Estimates, from a fitted model

For each compound: ML-estimated band-gap energy [electronvolts]; ML-estimated shear modulus [GPa]; ML-estimated melting temperature [K]
Si4P4Ru0.9Mg0.1, 1.8 78 1568
CoZnBa2AsP2, 0.70 33.7 1422
Ba1.8Sr3La0.2Ta4O15, 4.2 65 1965
Ta2Si3Ag12Hg3Te20, 0.65 11.8 935
La0.97K3Ce0.03P2O8, 7.5 29.9 1539
In0.69As1.31Te0.3, 0.73 23.5 1013
Ca2.7Sr0.3GeO, 0.8 45.1 1826
Mg2O2SiTe2, 2.8 22.5 1270
Se0.3Sb1.7S3, 1.6 16.5 790
NaSi2P3, 2.0 25.4 1273
Ba3BiCoO3, 0.74 25.7 1481
Sc6SeO12, 4.4 81 2060
C3H9YPF3, 5.7 6.6 388
Tl0.87In0.8Sn0.13Se2 (I4/mcm, no. 140), 1.7 13.4 915
NaY(S2O5)2, 4.6 14.6 711
BAg0.2N3.8S4F3, 2.4 5.9 400
AgNbK2O4, 3.5 14.7 1117
YIn3Se6, 1.3 18.9 1262
InPRb3Se7, 2.1 9.0 869
Hf3TiO8, 3.7 95 2336
Ba2Nd2S5 (P21/c, no. 14), 2.7 28.6 1861
Ag3Pr2P3O12, 3.8 31.5 1296
Ba2DyAlSe5, 2.5 23.9 1585
Sr4MnMoOs2O12, 0.67 55 1732